Surrogate-model predictions

crystal  theory  remark  ideal work of separation (W_sep) [J/m^2]
tetragonal HfH2(101) on a cubic YNi2(111) substrate  ML-predicted r2SCAN+rVV10  -  2.5
hexagonal Nd(0001) on a hexagonal Zr(10-11) substrate  ML-predicted r2SCAN+rVV10  -  2.6
hexagonal Mo2GaC(0001) on an orthorhombic W2C(010) substrate  ML-predicted r2SCAN+rVV10  -  5.6
cubic ErAs(100) on a rhombohedral CaMgC2O6(10-14) substrate  ML-predicted r2SCAN+rVV10  this method failed a lab check: work of separation  0.6
SiC(100) [F-43m] on a hexagonal LaSeF(0001) substrate  ML-predicted r2SCAN+rVV10  -  2.1
Imma BaPbO3(100) on Pnma LaYO3(001)  ML-predicted r2SCAN+rVV10  -  2.6
monoclinic Al2O3(100) on an orthorhombic RuAl2(001) substrate  ML-predicted r2SCAN+rVV10  -  0.4
cubic Rh(111) on a monoclinic TaAs2(20-1) substrate  ML-predicted r2SCAN+rVV10  -  3.5
hexagonal Er(10-10) on a tetragonal W2B(001) substrate  ML-predicted r2SCAN+rVV10  -  4
cubic TiC(100) on a cubic ScAl3(100) substrate  ML-predicted r2SCAN+rVV10  -  2.3
cubic TaC(100) on a rhombohedral PdCoO2(01-15) substrate  ML-predicted r2SCAN+rVV10  -  2.2
orthorhombic TaNi3(001) on a cubic Pt(111) substrate  ML-predicted r2SCAN+rVV10  -  4.7
hexagonal Ti5Si3(10-11) on a tetragonal TbPO4(100) substrate  ML-predicted r2SCAN+rVV10  this method failed a lab check: work of separation  1.5
cubic Ir(111) on a cubic YPd3(110) substrate  ML-predicted r2SCAN+rVV10  -  3.7
tetragonal TiH2(112) on an orthorhombic CaZrO3(010) substrate  ML-predicted r2SCAN+rVV10  this method failed a lab check: work of separation  1.3
cubic BeSe(110) on an orthorhombic NaMgF3(010) substrate  ML-predicted r2SCAN+rVV10  -  0.6